Machine-learning estimates for real and hypothetical materials (not calculations).

Within ML-r²SCAN and r²SCAN+rVV10, orthorhombic Rb2CoPd2S4 in Fmmm is found to have an ε(0) of 9.5. Cu2ZnSiTeSe3 in Cm was studied in ML-r²SCANh, where its ε(0) equals 10.2. Within ML-r2SCAN, LaCuS2 in P21/c is found to have an ε(0) of 18.7. Within ML-r²SCAN+U and HSE06, InCr(BO3)2 in R-3 is found to have an ε(0) of 8.7. Within ML-r²SCAN+U and HSE06, monoclinic Mg3W4O10Cl2 in C2/c is found to have an ε(0) of 9.7. monoclinic Cu3(PO4)2 in P21/c was studied in ML-r²SCAN and HSE06, where its ε(0) equals 7.6. triclinic Gd3CoAlS7 in P-1 was studied in ML-r²SCAN and HSE06, where its ε(0) equals 16.0. Sr2TbGaS6 in P21/c was studied in ML-r²SCAN and HSE06, where its ε(0) equals 15.1. Within ML-r2SCAN, monoclinic Sr3Li2Sn2B2O11 in P21/c is found to have an ε(0) of 11.3. Within ML-r2SCAN, monoclinic Ca6Nb6VPO26 in P21/c is found to have an ε(0) of 25.7. hexagonal NaZnCe2(CO3)4F in P63/mmc was studied in ML-r²SCAN+U and HSE06, where its ε(0) equals 12.1. Within ML-r²SCAN+U and HSE06, monoclinic Cu(VO)2(AsO4)2 in P21/c is found to have an ε(0) of 9.7. Within ML-r²SCAN and r²SCAN+rVV10, C3H5LiS2 in P21/c is found to have an ε(0) of 4.01. Within ML-r2SCAN, Li2ZnTiS4 in P-1 is found to have an ε(0) of 16.0. monoclinic Cs3NdO3 in C2/m was studied in ML-r2SCAN, where its ε(0) equals 11.5. cubic Cs3AuO in Pm-3m was studied in ML-r²SCAN and r²SCAN+rVV10, where its ε(0) equals 12.5. Within ML-r2SCAN, triclinic C4H12N6O3 in P-1 is found to have an ε(0) of 4.33. Cd2GeAs4 in Pnma was studied in ML-HSEsol, where its ε(0) equals 15.5. Within ML-r2SCAN, hexagonal AlGe3N5 in P63/mmc is found to have an ε(0) of 11.2. Within ML-r2SCAN, monoclinic Rb3InS3 in C2/m is found to have an ε(0) of 7.8. Within ML-r2SCAN, Cs2Al2Si3O10 in Fdd2 is found to have an ε(0) of 6.9. PrBiHf2O7 in Cc was studied in ML-r2SCAN, where its ε(0) equals 47.8. tetragonal NaBa4Sc2B8O18Br3 in P42nm was studied in ML-r2SCAN, where its ε(0) equals 9.0. Within ML-r2SCAN, monoclinic Li4MgSeO6 in C2 is found to have an ε(0) of 11.6. Within ML-r2SCAN, orthorhombic Sr4ThBe2Cr2O14 in Pnma is found to have an ε(0) of 14.9. tetragonal AgIn5Te8 in P-42m was studied in ML-r²SCAN+rVV10, where its ε(0) equals 12.8. orthorhombic SrNb2O6 in Pbam was studied in ML-r²SCANh, where its ε(0) equals 55.4. monoclinic Al2Si2O7 in C2/c was studied in ML-r²SCANh, where its ε(0) equals 6.16. Within ML-HSE06, NaHgTiNbO6 in Pc is found to have an ε(0) of 117. trigonal ordered K0.5Li1.5UTl8O8 in P3m1 was studied in ML-r2SCAN, where its ε(0) equals 20.3. Within ML-PBEsol+U, tetragonal Al2VO4 in P4122 is found to have an ε(0) of 8.7. Within ML-r2SCAN, Li3MoO3N in P3m1 is found to have an ε(0) of 6.22.